Estimated by a model fitted to DFT

Task: estimate the ML-estimated r2SCAN+rVV10 result for Ni$_{2}$B (110) (I4/mcm)/MoS$_{2}$ (0001) (R3m) (remark: this method failed a lab check: work of separation).
Answer: ideal work of separation 1.7 J/m2

Q: What does ML-estimated r2SCAN+rVV10 give for P6/mmm YCu5(11-21) on I4/mmm TiH2(101)?
A: The ideal work of separation is 2.2 J/m2.

Task: estimate the ML-estimated r2SCAN+rVV10 result for Ca$_{2}$Ge (001) (Pnma)/KF (100) (Fm$\bar{3}$m).
Answer: ideal work of separation 0.4 J/m2

Task: estimate the ML-estimated r2SCAN+rVV10 result for CoAl (111) (Pm$\bar{3}$m)/TbPO$_{4}$ (100) (I4$_{1}$/amd) (remark: this method failed a lab check: work of separation).
Answer: ideal work of separation 1.3 J/m2

Q: What does ML-estimated r2SCAN+rVV10 give for W (110) (Im$\bar{3}$m)/RuP$_{2}$ (010) (Pnnm) (remark: this method failed a lab check: work of separation)?
A: The ideal work of separation is 4.3 J/m2.

Task: estimate the ML-estimated r2SCAN+rVV10 result for I4/mcm Nb5Si3(101) on Pmmn CuTe(001).
Answer: ideal work of separation 1.5 J/m2

Task: estimate the ML-estimated r2SCAN+rVV10 result for Dy (0001) (P6$_{3}$/mmc)/SmSI (0001) (R$\bar{3}$m) (remark: this method failed a lab check: work of separation).
Answer: ideal work of separation 0.9 J/m2

Q: What does ML-estimated r2SCAN+rVV10 give for ZrNi$_{3}$ (10$\bar{1}$0) (P6$_{3}$/mmc)/MgAs$_{4}$ (101) (P4$_{1}$2$_{1}$2) (remark: this method failed a lab check: work of separation)?
A: The ideal work of separation is 2.2 J/m2.

Q: What does ML-estimated r2SCAN+rVV10 give for SrAgP (10$\bar{1}$2) (P6$_{3}$/mmc)/SrAl$_{4}$O$_{7}$ (100) (C2/c)?
A: The ideal work of separation is 1 J/m2.

Q: What does ML-estimated r2SCAN+rVV10 give for P-421c Pd4S(001) on Fm-3m NbC(100)?
A: The ideal work of separation is 2.8 J/m2.

Q: What does ML-estimated r2SCAN+rVV10 give for P21/m Ir4Si5(001) on P4/mmm BaNb4O6(001)?
A: The ideal work of separation is 1.7 J/m2.

Task: estimate the ML-estimated r2SCAN+rVV10 result for ZrTe$_{2}$ (0001) (P$\bar{3}$m1)/ScB$_{2}$ (0001) (P6/mmm).
Answer: ideal work of separation 1.7 J/m2